Neural-network predictions for materials that may not exist.

the GaF3(01-12)/Ta2O5(110) interface, coincidence cell 3 was studied in ML-r2SCAN+rVV10 with HSE06 band edges, where its valence band offset E_v(GaF3) − E_v(Ta2O5) equals -4.3 eV.
the CdZnTe2(100) [zincblende (110)]/Ba2BiSbO6(01-12) interface was studied in ML-r2SCAN+rVV10 with HSE06 band edges, where its valence band offset E_v(CdZnTe2) − E_v(Ba2BiSbO6) equals 0.6 eV.
Within ML-r2SCAN+rVV10 with HSE06 band edges, the K3OI(100)/CsCl(110) interface, coincidence cell 3 is found to have a valence band offset E_v(K3OI) − E_v(CsCl) of 3.1 eV.
Within ML-r2SCAN+rVV10 with HSE06 band edges, the CaO(100)/BaS(100) interface is found to have a valence band offset E_v(CaO) − E_v(BaS) of -0.5 eV.
Within ML-r2SCAN+rVV10 with HSE06 band edges, the NaI(110)/ZrGeTe4(010) interface is found to have a valence band offset E_v(NaI) − E_v(ZrGeTe4) of -1.5 eV.
the Bi2O2Se(112)/ZnPtF6(01-12) interface was studied in ML-r2SCAN+rVV10 with HSE06 band edges, where its valence band offset E_v(Bi2O2Se) − E_v(ZnPtF6) equals 3.3 eV.
the BP(100)/Li2O(111) interface was studied in ML-r2SCAN+rVV10 with HSE06 band edges, where its valence band offset E_v(BP) − E_v(Li2O) equals 3.3 eV.
Within ML-r2SCAN+rVV10 with HSE06 band edges, the Ca3WO6(001)/ZnTe(110) interface is found to have a valence band offset E_v(Ca3WO6) − E_v(ZnTe) of -2.9 eV.
Within ML-r2SCAN+rVV10 with HSE06 band edges, the AgTcO4(112)/SrTiO3(100) interface is found to have a valence band offset E_v(AgTcO4) − E_v(SrTiO3) of -0.6 eV.
the Ca3V2O8(11-2)/Ta3N5(110) interface was studied in ML-r2SCAN+rVV10 with HSE06 band edges, where its valence band offset E_v(Ca3V2O8) − E_v(Ta3N5) equals -2.3 eV.
Within ML-r2SCAN+rVV10 with HSE06 band edges, the NaCl(100)/SnO(001) interface is found to have a valence band offset E_v(NaCl) − E_v(SnO) of -3.3 eV.
the polar orthorhombic ZrO2(100)/AlNbO4(20-1) interface was studied in ML-r2SCAN+rVV10 with HSE06 band edges, where its valence band offset E_v(ZrO2) − E_v(AlNbO4) equals -1.0 eV.
the PbI2(0001) [4H polytype]/GeS2(001) interface was studied in ML-r2SCAN+rVV10 with HSE06 band edges, where its valence band offset E_v(PbI2) − E_v(GeS2) equals 0.7 eV.
Within ML-r2SCAN+rVV10 with HSE06 band edges, the NaCl(100)/BaCl2(001) interface is found to have a valence band offset E_v(NaCl) − E_v(BaCl2) of -0.4 eV.
Within ML-r2SCAN+rVV10 with HSE06 band edges, Fm-3m ScN(100) on Pnma YScO3(001), fit 2 is found to have a valence band offset E_v(ScN) − E_v(YScO3) of 2.2 eV.
Within ML-r2SCAN+rVV10 with HSE06 band edges, the SrZn2P2(0001)/Si(111) interface is found to have a valence band offset E_v(SrZn2P2) − E_v(Si) of -0.1 eV.
Within ML-r2SCAN+rVV10 with HSE06 band edges, the cubic GeTe(110)/InP(110) interface is found to have a valence band offset E_v(GeTe) − E_v(InP) of 1.1 eV.
the PbBrF(001)/TbPO4(110) interface was studied in ML-r2SCAN+rVV10 with HSE06 band edges (remark: 4f levels left out), where its valence band offset E_v(PbBrF) − E_v(TbPO4) equals 1.2 eV.
Within ML-r2SCAN+rVV10 with HSE06 band edges, P21/m PbTi3O7(001) on P63mc InN(0001)A is found to have a valence band offset E_v(PbTi3O7) − E_v(InN) of -0.6 eV.
the CdZnTe2(100) [zincblende (110)]/Ba3As2O8(01-12) interface was studied in ML-r2SCAN+rVV10 with HSE06 band edges, where its valence band offset E_v(CdZnTe2) − E_v(Ba3As2O8) equals 3.0 eV.
the WS2(0001)/ZnGa2O4(100) interface, coincidence cell 2 was studied in ML-r2SCAN+rVV10 with HSE06 band edges, where its valence band offset E_v(WS2) − E_v(ZnGa2O4) equals 3.2 eV.
I4/mmm Sr2ZnN2(001) on I-42m Cu2WS4(001) was studied in ML-r2SCAN+rVV10 with HSE06 band edges, where its valence band offset E_v(Sr2ZnN2) − E_v(Cu2WS4) equals 1.4 eV.
Within ML-r2SCAN+rVV10 with HSE06 band edges, R-3m KPrS2(10-14) on Fm-3m SrCl2(110) (remark: 4f levels left out) is found to have a valence band offset E_v(KPrS2) − E_v(SrCl2) of 2.0 eV.
Within ML-r2SCAN+rVV10 with HSE06 band edges, the cubic C(100)/In2Ge2O7(010) interface is found to have a valence band offset E_v(C) − E_v(In2Ge2O7) of 2.6 eV.